Estimated by a model fitted to DFT

c-In2O3, fluorine interstitial defect paired with substitutional yttrium on the indium site; estimated HSE06; E_bind for EF at midgap (> 0 is attractive) 0.5 eV
cubic Y2O3 (space group Ia-3, No. 206), substitutional silicon on the yttrium site paired with substitutional beryllium on the yttrium site; estimated HSE06; E_bind for Be_Y^{•} + Si_Y^{•} → (Be_Y–Si_Y)^{••} (> 0 is attractive) 1.15 eV
zinc-blende BAs, copper interstitial defect paired with substitutional lithium on the boron site; ML-HSE06; E_bind for Li_B^{×} + Cu_i^{•} → (Li_B–Cu_i)^{•} (> 0 is attractive) 0.93 eV
beta-Ga2O3 (space group C2/m), Ca on Ga's site next to a vacancy of O; ML-HSE06; E_bind for Ca_Ga′ + V_O^{••} → (Ca_Ga–V_O)^{•} (> 0 is attractive) 1.34 eV
cassiterite (SnO2), substitutional selenium on the oxygen site paired with substitutional fluorine on the oxygen site; ML-predicted HSE06; E_bind for EF at the CBM (> 0 is attractive) 0.24 eV
zinc-blende InP (space group F-43m), Li on In's site next to interstitial Ni; estimated HSE06; E_bind for Li_In′′ + Ni_i^{•} → (Li_In–Ni_i)′ (> 0 is attractive) 1.31 eV
diamond cubic Si (space group Fd-3m, No. 227), chlorine interstitial defect paired with a substitutional gold atom; estimated HSE06; E_bind for Au_Si^{•} + Cl_i^{•} → (Au_Si–Cl_i)^{••} (> 0 is attractive) 0.67 eV
molybdenite (MoS2) (space group P6_3/mmc, No. 194), hydrogen interstitial defect paired with a chromium interstitial defect; ML-predicted HSE06; E_bind for EF at midgap (> 0 is attractive) 1.24 eV
4H-SiC, substitutional scandium on the silicon site paired with substitutional gold on the carbon site; estimated HSE06; E_bind for Au_C′ + Sc_Si′ → (Au_C–Sc_Si)′′ (> 0 is attractive) 0.4 eV
wurtzite GaN, vacancy on the nitrogen sublattice paired with substitutional sulfur on the nitrogen site; ML-predicted HSE06; E_bind for S_N^{•} + V_N^{•} → (S_N–V_N)^{••} (> 0 is attractive) -0.25 eV
HfSiO4 (space group I41/amd), S on O's site next to Sn on Hf's site; ML-HSE06; E_bind for S_O^{×} + Sn_Hf^{×} → (S_O–Sn_Hf)^{×} (> 0 is attractive) 0.63 eV
zinc-blende GaAs (space group F-43m, No. 216), substitutional tin on the gallium site paired with an arsenic antisite on the gallium site; ML-estimated HSE06; E_bind for As_Ga^{•} + Sn_Ga^{•} → (As_Ga–Sn_Ga)^{••} (> 0 is attractive) -0.25 eV
HfO2 (space group Pca2_1, No. 29), cobalt interstitial defect paired with substitutional nitrogen on the oxygen site; estimated HSE06; E_bind for N_O′ + Co_i′ → (N_O–Co_i)′′ (> 0 is attractive) 0.19 eV
MgO (space group Fm-3m), As on Mg's site next to In on Mg's site; ML-estimated HSE06; E_bind for As_Mg′ + In_Mg^{×} → (As_Mg–In_Mg)′ (> 0 is attractive) 0.74 eV
alpha-quartz SiO2 (space group P3_221, No. 154), substitutional magnesium on the silicon site paired with substitutional barium on the silicon site; surrogate HSE06; E_bind for neutral pair from neutral constituents (> 0 is attractive) 4.37 eV
wurtzite AlN (space group P6_3mc, No. 186), substitutional sulfur on the nitrogen site paired with substitutional bromine on the nitrogen site; estimated HSE06; E_bind for Br_N^{••} + S_N^{•} → (Br_N–S_N)^{•••} (> 0 is attractive) -0.89 eV
ordered Hf0.5Zr0.5O2 (space group Pc, No. 7), manganese interstitial defect paired with substitutional lithium on the zirconium site, chemically ordered alloy; estimated HSE06; E_bind for Li_Zr′′′ + Mn_i^{••} → (Li_Zr–Mn_i)′ (> 0 is attractive) 2.43 eV
hexagonal La2O3 (space group P-3m1), C on O's site next to interstitial N; estimated HSE06; E_bind for C_O^{••••••} + N_i^{•} → (C_O–N_i)^{•••••••} (> 0 is attractive) 0.03 eV
alpha-Al2O3 (space group R-3c, No. 167), manganese interstitial defect paired with a beryllium interstitial defect; surrogate HSE06; E_bind for neutral pair from neutral constituents (> 0 is attractive) 1.01 eV
diamond-cubic Ge, lithium interstitial defect paired with a germanium self-interstitial; estimated HSE06; E_bind for Ge_i^{••} + Li_i^{•} → (Ge_i–Li_i)^{•••} (> 0 is attractive) -0.21 eV
anatase TiO2 (space group I41/amd), Zn on Ti's site next to interstitial N; estimated HSE06; E_bind for Zn_Ti′′ + N_i^{•} → (Zn_Ti–N_i)′ (> 0 is attractive) 0.68 eV
ZnGaInO4 (space group P2/m, No. 10), zinc antisite on the gallium site paired with substitutional rhenium on the indium site, chemically ordered alloy; surrogate HSE06; E_bind for neutral pair from neutral constituents (> 0 is attractive) 2.68 eV
monoclinic ZrO2 (space group P21/c), Ba on Zr's site next to Si on O's site; ML-predicted HSE06; E_bind for Ba_Zr^{×} + Si_O^{••••••} → (Ba_Zr–Si_O)^{••••••} (> 0 is attractive) 2.08 eV
diamond (C), potassium interstitial defect paired with a substitutional hydrogen atom; surrogate HSE06; E_bind for H_C′′′ + K_i^{•} → (H_C–K_i)′′ (> 0 is attractive) 4.54 eV